Rough figures, taken from calculations and perturbed at random

With approximate HSE06, we obtain for Nb substituting for Hf beside N replacing an O atom in monoclinic HfO2 (P21/c) a binding energy (positive if they attract) (N_O(-1) + Nb_Hf(+1) → N_O–Nb_Hf(0)) of 0.58 eV.

Calculations on the Ti_Si substitutional defect paired with substitutional Ga on the Si site at nearest-neighbour distance in 4H-SiC with approximate HSE06 yield a binding energy (positive if they attract) (between neutral defects) of 0.38 eV.